Task: estimate the ML-r2SCAN with hybrid band edges result for a Lu0.5Zr0.5O1.5N0.17/4H-SiC gate stack (remark: a learned potential made the glass; this method failed a lab check).
Answer: electron barrier height 0.17 eV

Task: estimate the ML-r2SCAN with hybrid band edges result for a SrHfO3/GaN gate stack (remark: a learned potential made the glass; this method failed a lab check).
Answer: electron barrier height 1.81 eV

Q: What does ML-r2SCAN with hybrid band edges give for a Si0.9Zr0.1O1.71N0.19/4H-SiC gate stack (remark: a learned potential made the glass; this method failed a lab check)?
A: The electron barrier height is 2.54 eV.

Q: What does ML-r2SCAN with hybrid band edges give for amorphous Ta0.8P0.2O2.5 on Ge (remark: a learned potential made the glass; this method failed a lab check)?
A: The electron barrier height is 1.69 eV.

Task: estimate the ML-r2SCAN with hybrid band edges result for a Sr0.8Al0.2O1.1/1L WS2 gate stack (remark: a learned potential made the glass; this method failed a lab check).
Answer: electron barrier height 3.05 eV

Task: estimate the ML-r2SCAN with hybrid band edges result for a Tm0.8La0.2O1.5/GaN gate stack (remark: a learned potential made the glass; this method failed a lab check; 4f levels left out).
Answer: electron barrier height 1.51 eV

Q: What does ML-r2SCAN with hybrid band edges give for a Zr0.9Si0.1O1.71N0.19/InGaAs2 gate stack (remark: a learned potential made the glass; this method failed a lab check)?
A: The electron barrier height is 2.24 eV.

Task: estimate the ML-r2SCAN with hybrid band edges result for a Sc0.7P0.3O1.8/InAs gate stack (remark: a learned potential made the glass; this method failed a lab check).
Answer: electron barrier height 4.12 eV

Task: estimate the ML-r2SCAN with hybrid band edges result for amorphous Ga2Zr2O7 on Ge (remark: a learned potential made the glass; this method failed a lab check).
Answer: electron barrier height 1.80 eV

Q: What does ML-r2SCAN with hybrid band edges give for amorphous Ti0.6Sc0.4O1.31N0.33 on 4H-SiC (remark: a learned potential made the glass; this method failed a lab check)?
A: The electron barrier height is -0.64 eV.

Q: What does ML-r2SCAN with hybrid band edges give for a Ge0.6Ga0.4O1.8/GaN gate stack (remark: a learned potential made the glass; this method failed a lab check)?
A: The electron barrier height is 0.82 eV.

Q: What does ML-r2SCAN with hybrid band edges give for a ScO1.09N0.27/4H-SiC gate stack (remark: a learned potential made the glass; this method failed a lab check)?
A: The electron barrier height is 0.17 eV.

Task: estimate the ML-r2SCAN with hybrid band edges result for amorphous Nb0.9La0.1O2.4 on 4H-SiC (remark: a learned potential made the glass; this method failed a lab check).
Answer: electron barrier height -0.16 eV

Task: estimate the ML-r2SCAN with hybrid band edges result for an Al0.9Zr0.1O1.55/4H-SiC gate stack (remark: a learned potential made the glass; this method failed a lab check).
Answer: electron barrier height 1.16 eV

Task: estimate the ML-r2SCAN with hybrid band edges result for a Si0.8Zr0.2O2/4H-SiC gate stack (remark: a learned potential made the glass; this method failed a lab check).
Answer: electron barrier height 2.38 eV

Q: What does ML-r2SCAN with hybrid band edges give for an Al0.6Sr0.4O1.3/1L WS2 gate stack (remark: a learned potential made the glass; this method failed a lab check)?
A: The electron barrier height is 3.08 eV.

Task: estimate the ML-r2SCAN with hybrid band edges result for amorphous Sm0.5La0.5O0.91N0.39 on GaN (remark: a learned potential made the glass; this method failed a lab check; 4f levels left out).
Answer: electron barrier height 0.60 eV

Q: What does ML-r2SCAN with hybrid band edges give for an In0.7Lu0.3O0.91N0.39/Ga2AsP gate stack (remark: a learned potential made the glass; this method failed a lab check)?
A: The electron barrier height is -1.12 eV.

Task: estimate the ML-r2SCAN with hybrid band edges result for an ErTaO4/GaN gate stack (remark: a learned potential made the glass; this method failed a lab check; 4f levels left out).
Answer: electron barrier height 1.60 eV

Q: What does ML-r2SCAN with hybrid band edges give for amorphous In0.6Si0.4O1.7 on 4H-SiC (remark: a learned potential made the glass; this method failed a lab check)?
A: The electron barrier height is -1.14 eV.

Task: estimate the ML-r2SCAN with hybrid band edges result for a P0.8Sc0.2O2.3/1L WS2 gate stack (remark: a learned potential made the glass; this method failed a lab check).
Answer: electron barrier height 2.59 eV

Task: estimate the ML-r2SCAN with hybrid band edges result for a TiO2/1L MoTe2 gate stack (remark: a learned potential made the glass; this method failed a lab check).
Answer: electron barrier height -0.17 eV

Q: What does ML-r2SCAN with hybrid band edges give for amorphous Nb0.6Sn0.4O2.3 on 4H-SiC (remark: a learned potential made the glass; this method failed a lab check)?
A: The electron barrier height is -0.31 eV.

Task: estimate the ML-r2SCAN with hybrid band edges result for a Hf0.8Ga0.2O1.9/1L WS2 gate stack (remark: a learned potential made the glass; this method failed a lab check).
Answer: electron barrier height 1.65 eV

Task: estimate the ML-r2SCAN with hybrid band edges result for a Sc0.6Y0.4O1.5/Si gate stack (remark: a learned potential made the glass; this method failed a lab check).
Answer: electron barrier height 1.69 eV

Q: What does ML-r2SCAN with hybrid band edges give for a Hf0.9P0.1O2.05/GaN gate stack (remark: a learned potential made the glass; this method failed a lab check)?
A: The electron barrier height is 2.19 eV.

Task: estimate the ML-r2SCAN with hybrid band edges result for amorphous Zn0.8Si0.2O1.2 on monolayer MoS2 (remark: a learned potential made the glass; this method failed a lab check).
Answer: electron barrier height 1.09 eV

Q: What does ML-r2SCAN with hybrid band edges give for a Ti0.6Si0.4O2/3C-SiC gate stack (remark: a learned potential made the glass; this method failed a lab check)?
A: The electron barrier height is 1.47 eV.

Q: What does ML-r2SCAN with hybrid band edges give for a Si0.8Ta0.2O2.1/GaSb gate stack (remark: a learned potential made the glass; this method failed a lab check)?
A: The electron barrier height is 2.74 eV.

Q: What does ML-r2SCAN with hybrid band edges give for a Sn0.8Ta0.2O2.1/GaN gate stack (remark: a learned potential made the glass; this method failed a lab check)?
A: The electron barrier height is -0.58 eV.

Task: estimate the ML-r2SCAN with hybrid band edges result for amorphous Ga0.8Zr0.2O1.6 on InGaP2 (remark: a learned potential made the glass; this method failed a lab check).
Answer: electron barrier height 0.44 eV

Q: What does ML-r2SCAN with hybrid band edges give for a MgHfO3/Si gate stack (remark: a learned potential made the glass; this method failed a lab check)?
A: The electron barrier height is 1.65 eV.